Estimated by a model fitted to DFT

compound, system, method, migration barrier [eV]
GaSb, "Co interstitial migration, q=+1", ML-estimated r2SCAN meta-GGA, 0.43
GaAs, "diffusion of the Sr_Ga-v_Ga complex, q=-4", estimated r2SCAN meta-GGA, 2.37